Approximate values from a learned model for known or invented materials (not first-principles results)

- BiKO₆Si₂Zn₄ (No. 65): ML-DFT (r2SCAN) bulk modulus 51 GPa
- Cr(C₃H₆O)₂(SCY)₂ (No. 2): ML-r²SCAN+rVV10 bulk modulus 24 GPa